# ML estimates for possibly hypothetical materials

When a (1 0 0)-oriented Sr$_2$NiGe surface (space group Pnma, no. 62) is calculated with ML-r2SCAN meta-GGA, the adsorption energy of H by r2SCAN is -0.8 eV.

We ran ML-RPBE on a (1 1 0)-oriented KAuTe surface (space group I4$_1$md, no. 109) and found that its adsorption energy of OOH by RPBE is 3.8 eV.

We ran an ML model of the study of adsorption in HSE06 (starting from r2SCAN's structures) on the (110) surface of ZnZr2Se4 (space group Fd-3m) and found that its adsorption energy of H by HSE06 is -0.2 eV.

We ran an ML model of the study of adsorption in HSE06 (starting from r2SCAN's structures) on a (11-22)-oriented Mn$_3$V$_5$Fe$_{15}$Ge$_{12}$ surface (space group P-31m, no. 162) and found that its adsorption energy of O by HSE06 is -1.2 eV.

When a (0001)-oriented GeNiTe surface (space group R-3m, no. 166) is calculated with an ML model of the study of adsorption in HSE06+D4 (starting from r2SCAN+rVV10's structures), the adsorption energy of Cl by HSE06+D4 is 0.6 eV.

When a (1 0 4)-oriented La$_2$Sc$_2$Al$_6$ZnGaAg$_8$ surface (space group Pm, no. 6) is calculated with ML-RPBE, the adsorption energy of N by RPBE is -1.4 eV.

We ran ML-RPBE on a (1 3 0)-oriented ScNiAg surface (space group Cmcm, no. 63) and found that its adsorption energy of H by RPBE is -0.5 eV.

When La5AuTe4(110) surface (space group I4/m) is calculated with ML-r2SCAN meta-GGA, the adsorption energy of H by r2SCAN is -0.5 eV.

When a (1 1 0)-oriented ScGd$_2$Co$_3$O$_{11}$ surface (space group Cmmm, no. 65) is calculated with ML-RPBE, the adsorption energy of O by RPBE is 2.5 eV.

We ran ML-RPBE on a (1 1 4)-oriented Sr$_3$Au$_4$Ge$_4$ surface (space group Immm, no. 71) and found that its adsorption energy of O by RPBE is -0.5 eV.

When a (0 0 1)-oriented SeCu$_3$Si surface (space group Cmcm, no. 63) is calculated with ML-RPBE, the adsorption energy of C by RPBE is 3.8 eV.

We ran ML-r2SCAN meta-GGA on a (11-20)-oriented Ru$_2$Os$_3$IrSi$_9$ surface (space group P-62m, no. 189) and found that its adsorption energy of H2O by r2SCAN is -0.8 eV.

When a (11-22)-oriented Li$_4$PtIn surface (space group P6/mmm, no. 191) is calculated with ML-RPBE, the adsorption energy of C by RPBE is 3.2 eV.

We ran ML-r2SCAN meta-GGA on a (1 0 0)-oriented Nb$_5$Co$_4$Ni surface (space group P4/mmm, no. 123) and found that its adsorption energy of S by r2SCAN is -3.5 eV.

We ran ML-RPBE on a (1 2 0)-oriented magnesium silicon nitride surface (space group Pna2$_1$, no. 33) and found that its adsorption energy of COOH by RPBE is -0.8 eV.

We ran ML-RPBE on a (0001)-oriented scandium phosphide surface (space group P-3m1, no. 164) and found that its adsorption energy of CO by RPBE is -0.6 eV.

When a (0 0 1)-oriented NiEu$_4$Ge surface (space group P4/nmm, no. 129) is calculated with ML-RPBE, the adsorption energy of CO by RPBE is -1.3 eV.

When a (1 1 0)-oriented Zr$_2$RhPdSb$_2$ surface (space group I-42d, no. 122) is calculated with an ML model of the study of adsorption in HSE06+D4 (starting from r2SCAN's structures), the adsorption energy of H by HSE06+D4 is -0.8 eV.

When a (1 0 0)-oriented Ca$_2$Ga$_3$Ge$_3$Rh$_2$ surface (space group I4mm, no. 107) is calculated with ML-RPBE, the adsorption energy of N by RPBE is 0.0 eV.

We ran ML-RPBE on a (1 0 0)-oriented spinel CuCr$_2$Te$_4$ surface and found that its adsorption energy of OH by RPBE is 0.3 eV.

We ran ML-BEEF-vdW, on RPBE's structures on a (0 1 0)-oriented LaY$_3$Te$_4$ surface (space group Cmmm, no. 65) and found that its adsorption energy of O by BEEF-vdW is -1.4 eV.

When the (001) surface of FePt2Au (space group P4/mmm) is calculated with ML-RPBE, the adsorption energy of H by RPBE is 0.0 eV.

When the (111) surface of CoNi6Al (space group Fm-3m) is calculated with ML-RPBE, the adsorption energy of OH by RPBE is -0.2 eV.

When the (101) surface of Hf4Mn3Ni (space group P2/m) is calculated with ML-RPBE, the adsorption energy of C by RPBE is 0.7 eV.

When a (1 1 0)-oriented La$_3$Ti$_4$B$_2$N$_9$ surface (space group Immm, no. 71) is calculated with an ML model of the study of adsorption in HSE06+D4 (starting from r2SCAN's structures), the adsorption energy of F by HSE06+D4 is -2.7 eV.

When a (0 1 0)-oriented TlCuPaTe$_4$ surface (space group P2$_1$/m, no. 11) is calculated with an ML model of the study of adsorption in HSE06 (starting from r2SCAN's structures), the adsorption energy of NH3 by HSE06 is -0.5 eV.

We ran ML-RPBE on a (1 0 1)-oriented Ti$_2$Ni$_2$Mg surface (space group P4$_2$/mnm, no. 136) and found that its adsorption energy of Cl by RPBE is -2.2 eV.

When a (2 1 0)-oriented VTiAs surface (space group Pnma, no. 62) is calculated with ML-RPBE, the adsorption energy of H by RPBE is -1.0 eV.

When a (11-22)-oriented copper surface (space group P6$_3$/mmc, no. 194) is calculated with ML-RPBE, the adsorption energy of O by RPBE is 0.8 eV.

When a (1 0 -1)-oriented Sc$_4$GaTeSe$_2$ surface (space group P2/m, no. 10) is calculated with ML-RPBE, the adsorption energy of H by RPBE is -0.1 eV.

We ran ML-RPBE on the (112) surface of TiGe (space group Immm) and found that its adsorption energy of CO by RPBE is -1.0 eV.

When a (0 1 0)-oriented LaPd$_2$Ga$_5$ surface (space group Immm, no. 71) is calculated with ML-RPBE, the adsorption energy of O by RPBE is -0.8 eV.